I-4 ZnIn2Te4(100) on Pm-3m BaSnO3(110) was studied in ML-r2SCAN+rVV10 with HSE06 band edges, where its valence band offset ΔE$_v$ (positive if lower in BaSnO$_3$) equals 2.32 eV.